Note: every value here is a machine-learned estimate of the named method's result; none was calculated or measured. Some random noise has been added.

The work of separation after relaxation obtained with ML-r²SCAN for In (101) deposited over boron at 6.4 atoms per nm² on VSi-terminated V3Si (001) (A15 type) (remark: not checked against measurements) is 1.48 J m-2.
With ML-r2SCAN+rVV10, the interfacial work of separation for the AgMg (110)/Mg-terminated MgB2 (0001) (aluminium diboride type) junction incorporating 3.3e14 fluorine atoms per square centimetre (remark: this method has passed no lab check, and failed one on pairs that react) is about 1.7 J m-2.
The predicted work of adhesion (energy per area to part the interface into relaxed surfaces, leaving the impurity where the energy is lower) for the Bi (0001)/TaN (10-10) (tungsten carbide structure) interface after the addition of 4.0 atoms/nm² of nitrogen (remark: not checked against measurements), using ML-r²SCAN, is 0.1 J m-2.
For reference, the ML-r2SCAN+rVV10 work of separation (relaxed separated slabs minus the joined interface, per unit area, with the impurity on its preferred side) for Cu (111) on Sr-terminated SrMoO3 (001) (cubic perovskite type) with aluminum at a coverage of 0.40 ML between them (remark: this method has passed no lab check, and failed one on pairs that react) is about 2.1 J m-2.
Estimated work of separation (relaxed, with the impurity staying on whichever surface gives the lower energy) for the Al (111)/Ti-terminated Ti5Si3 (0001) (Mn5Si3 type) junction incorporating 8.4 carbon atoms per square nanometre (remark: not checked against measurements) (ML-r²SCAN): 2.4 J m-2.
Entry for Al3Sc (111) bonded to IrO2 (100) (rutile type) with hydrogen at a coverage of 0.55 ML in between (remark: not checked against measurements): ML-r²SCAN film-substrate work of separation (including relaxation, with the impurity remaining on the surface where it is more stable) = about 4.4 J m-2.
For the relaxed separation work of a layer of Mo (110) on a substrate of ScPO4 (100) (zircon type) with 10.5 atoms of fluorine per square nanometre sandwiched between them (remark: this method failed a lab check: a work of adhesion's change between two substrates), ML-r2SCAN+rVV10 yields about 0.66 J m-2.
Result for the CuZn (110)/TaN (001) (rock salt structure) junction incorporating nitrogen at a dose of 5.2e14 cm^-2 (remark: not checked against measurements), ML-r²SCAN level, relaxed separation energy per unit area: 1.2 J m-2.
Entry for the TiN (001)/LiTaO3 (11-20) (lithium niobate type) junction incorporating 3.7 atoms of carbon per square nanometre (remark: this method failed a lab check: a work of adhesion's change between two substrates): ML-r2SCAN+rVV10 relaxed work of adhesion = 1.4 J m-2.
The ML-r²SCAN number for the relaxed work of separation of a layer of Rh (001) on a substrate of PtCoO2 (01-12) (delafossite type) with carbon at 5.8 atoms per nm² sandwiched between them (remark: not checked against measurements) is 1.4 J m-2.
The table lists the ML-r2SCAN+rVV10 relaxed separation work (lower of the values for leaving the impurity on the film or on the substrate) for Tl (0001) in contact with MgB2 (10-11) (aluminium diboride type) across an interface containing 1.2e15 atoms/cm² of phosphorus (remark: this method has passed no lab check, and failed one on pairs that react) as 0.8 J m-2.
